Predictions of a model fitted to DFT for real and hypothetical materials (not first-principles results):

We ran ML-r²SCAN+rVV10 on BiInSe3 (space group R3m, rhombohedral) (at 300 K) and found that its lattice part of the thermal conductivity along c is 0.61 W/mK. When Hf2ZrPt4Sb4 (space group I-42m, tetragonal) (at 300 K) is calculated with ML-r2SCAN, the heat-capacity-weighted anharmonic linewidth (% of frequency) is 0.52.